At the ML-r²SCAN+U level, Cu3Ca2O5 in Cmmm, orthorhombic (300 K) shows an isotopically pure lattice thermal conductivity of 6.4 W/mK. According to ML-r²SCAN, quasi-harmonic to first order, PtPdCa2 in P-4, tetragonal has a direction-averaged linear expansion coefficient αL(300 K) computed with the r2SCAN functional of 14.7 ppm/°C. At the ML-r²SCAN+rVV10 level, the (0001) surface of CdMgGe in P-31m, trigonal shows a surface energy per unit area of 0.65 J/m^2. According to ML-r2SCAN, Ce3SrBa2N6 in P2_12_12_1, orthorhombic has an electronic part of the relative permittivity at the r²SCAN level of 8.6. According to ML-r²SCAN+rVV10, the Cu2ZnSiTe4(001)/Cu2ZnSiS4(010) interface (remark: this method failed a lab check) has a work of interfacial separation of 0.56 J/m^2. At the ML-DD-RSH-CAM level, W substituting for Nb in NbGaO4 in C2/m, monoclinic (remark: further charges may be stable) shows a (+1/0) donor level above the valence band of 4.75 eV. According to an ML model of a dielectric-dependent hybrid + SOC, NaTa0.5Sb0.5O3/CaTiO3 on K0.5Ag0.5TaO3(001) (remark: this method failed a lab check) has a conduction band offset of CaTiO3 with respect to NaTa0.5Sb0.5O3 of -0.63 eV. At the ML-r²SCAN+rVV10 level, CaSi2S5 in C2/m, monoclinic shows a hole effective mass of 1.64 m_0. According to an ML model of the study of adsorption in HSE06 (starting from r²SCAN+rVV10's structures), the (0 0 1) surface of Zn2AsAt in I-42d, tetragonal has a CO adsorption energy (HSE06) of -0.10 eV. At the ML-r²SCAN+rVV10 level, RuAl(110) on Na2O(111) (antifluorite structure) (remark: this method failed a lab check) shows a work of separation (WoS) of 0.61 J/m^2. At the ML-r²SCAN+rVV10 with HSE06 band edges level, P63/m Nb3Te4(10-10) on Pbcm CaNb2O4(010) (remark: this method failed a lab check) shows an electron barrier height of 1.81 eV. At the ML-r2SCAN level, the (5 0 1) surface of PtPd4Ni in P2/m, monoclinic shows a work function φ of 5.09 eV.